Learned estimates of DFT results for real and hypothetical materials (not simulated directly)

a-Ti0.61K0.34Ga0.05O1.465 by ML-r2SCAN with HSE06's shift (remark: a learned potential made the glass; this method failed a lab check) => estimated Tauc gap 4.37 eV
a-Sn0.7Ge0.15Te0.15 by ML-r2SCAN with HSE06's shift (remark: a learned potential made the glass; this method failed a lab check) => estimated Tauc gap 0.27 eV
a-W0.57Y0.23Hf0.2O2.455 by ML-r2SCAN with HSE06's shift (remark: a learned potential made the glass; this method failed a lab check) => estimated Tauc gap 4.29 eV
amorphous aluminum hafnium zirconium lanthanum oxynitride (Hf/(Al+Hf+Zr+La) = 0.33, Zr/(Al+Hf+Zr+La) = 0.21, La/(Al+Hf+Zr+La) = 0.09, N/(N+O) = 0.07) by ML-r2SCAN with HSE06's shift (remark: a learned potential made the glass; this method failed a lab check) => estimated Tauc gap 4.60 eV
a-Al0.66Si0.17Zr0.09Hf0.08O1.67 by ML-r2SCAN with HSE06's shift (remark: a learned potential made the glass; this method failed a lab check) => estimated Tauc gap 5.76 eV
a-In0.02Te0.93S0.05 by ML-r2SCAN with HSE06's shift (remark: a learned potential made the glass; this method failed a lab check) => estimated Tauc gap 0.47 eV
amorphous Ge75Si25 oxide by ML-r2SCAN with HSE06's shift (remark: a learned potential made the glass; this method failed a lab check) => estimated Tauc gap 5.22 eV
a-Al0.64B0.3W0.06O1.59 by ML-r2SCAN with HSE06's shift (remark: a learned potential made the glass; this method failed a lab check) => estimated Tauc gap 4.71 eV
a-Ge0.09As0.09P0.11Se0.71 by ML-r2SCAN with HSE06's shift (remark: a learned potential made the glass; this method failed a lab check) => estimated Tauc gap 1.63 eV
a-Bi0.55Y0.26Nb0.19O1.69 by ML-r2SCAN with HSE06's shift (remark: a learned potential made the glass; this method failed a lab check) => estimated Tauc gap 3.51 eV
a-Ta0.35B0.34Zr0.31O2.005 by ML-r2SCAN with HSE06's shift (remark: a learned potential made the glass; this method failed a lab check) => estimated Tauc gap 4.95 eV
amorphous Pb53Si43Bi4 oxide by ML-r2SCAN with HSE06's shift (remark: a learned potential made the glass; this method failed a lab check) => estimated Tauc gap 3.70 eV
a-Ga0.26Te0.18S0.56 by ML-r2SCAN with HSE06's shift (remark: a learned potential made the glass; this method failed a lab check) => estimated Tauc gap 1.09 eV
a-Hf0.38La0.32Al0.25Ti0.05O1.715 by ML-r2SCAN with HSE06's shift (remark: a learned potential made the glass; this method failed a lab check) => estimated Tauc gap 4.80 eV
amorphous Sb33As7Te60 by ML-r2SCAN with HSE06's shift (remark: a learned potential made the glass; this method failed a lab check) => estimated Tauc gap 0.65 eV
amorphous aluminum boron oxynitride (B/(Al+B) = 0.15, N/(N+O) = 0.5) by ML-r2SCAN with HSE06's shift (remark: a learned potential made the glass; this method failed a lab check) => estimated Tauc gap 4.48 eV
a-Sc0.32Hf0.27Ba0.25Zr0.16O1.59 by ML-r2SCAN with HSE06's shift (remark: a learned potential made the glass; this method failed a lab check) => estimated Tauc gap 5.30 eV
a-In0.5Ge0.17Si0.17Sn0.16O1.75 by ML-r2SCAN with HSE06's shift (remark: a learned potential made the glass; this method failed a lab check) => estimated Tauc gap 2.84 eV
amorphous As32Si8Se60 by ML-r2SCAN with HSE06's shift (remark: a learned potential made the glass; this method failed a lab check) => estimated Tauc gap 1.72 eV
amorphous silicon aluminum boron oxynitride (Al/(Si+Al+B) = 0.19, B/(Si+Al+B) = 0.16, N/(N+O) = 0.2) by ML-r2SCAN with HSE06's shift (remark: a learned potential made the glass; this method failed a lab check) => estimated Tauc gap 5.89 eV
amorphous Ge35Sb30Se35 by ML-r2SCAN with HSE06's shift (remark: a learned potential made the glass; this method failed a lab check) => estimated Tauc gap 0.45 eV
a-Si0.47Zr0.28Hf0.25O2 by ML-r2SCAN with HSE06's shift (remark: a learned potential made the glass; this method failed a lab check) => estimated Tauc gap 5.65 eV
a-Ga0.15Sn0.12Ge0.73 by ML-r2SCAN with HSE06's shift (remark: a learned potential made the glass; this method failed a lab check) => estimated Tauc gap 0.38 eV
amorphous Ge7Sb8Se85 by ML-r2SCAN with HSE06's shift (remark: a learned potential made the glass; this method failed a lab check) => estimated Tauc gap 1.44 eV